Within ML-r2SCAN+rVV10 with HSE06 band edges, monolayer MoSe2 on Mo(111) (remark: this method failed a lab check) is found to have an electron injection barrier of 0.74 eV.

the IrTe2–single-layer WS2 interface was studied in ML-r2SCAN+rVV10 with HSE06 band edges (remark: this method failed a lab check), where its electron injection barrier equals 1.10 eV.

Within ML-r2SCAN+rVV10 with HSE06 band edges, the Ti2CCl2–single-layer WS2 interface (remark: this method failed a lab check) is found to have an electron injection barrier of 0.94 eV.

Within ML-r2SCAN+rVV10 with HSE06 band edges, the IrTe2–single-layer MoSSe (S side down) interface (remark: this method failed a lab check) is found to have an electron injection barrier of 0.57 eV.

Within ML-r2SCAN+rVV10 with HSE06 band edges, the Ca2N–single-layer WSe2 interface (remark: this method failed a lab check) is found to have an electron injection barrier of 0.58 eV.

Within ML-r2SCAN+rVV10 with HSE06 band edges, the Zn(10-10)–single-layer PtS2 interface (remark: this method failed a lab check) is found to have an electron injection barrier of 0.78 eV.

Within ML-r2SCAN+rVV10 with HSE06 band edges, monolayer SnO on Sc(10-10) (remark: this method failed a lab check) is found to have an electron injection barrier of 1.85 eV.

Within ML-r2SCAN+rVV10 with HSE06 band edges, the Cr(110)–single-layer HfSe2 interface (remark: this method failed a lab check) is found to have an electron injection barrier of 0.30 eV.